Estimates, from a fitted model

Columns: ML-estimated ε_∞; ML-estimated thermal conductivity κ [W/(m K)]; ML-estimated melting point [K]; ML-estimated band gap [eV]; ML-estimated heat of formation [eV per atom]
Sb2Te2.2Se0.8 is 42.9 1.00 889 0.32 -0.16
Mo3Li2O10 is 3.89 3.08 932 3.6 -2.09
WPrF9 is 2.26 1.11 663 5.3 -3.22
Al2BaB2S7 (space group R32, No. 155) is 4.30 1.34 1232 3.7 -1.23
Cr5NaTe8 is 13.3 1.30 1203 0.19 -0.45
WMn7F12 is 2.66 2.10 1299 5.4 -2.62
In0.05Hg0.95I2 is 5.6 0.492 579 2.4 -0.37
ordered CaI0.8Cl1.2 is 3.12 1.82 1043 6.5 -2.39